amorphous magnesium lanthanum oxide (Mg0.77La0.23O1.115) | ML-r²SCAN+rVV10 (remark: a learned potential made the glass) | density: 4.11 g/cm³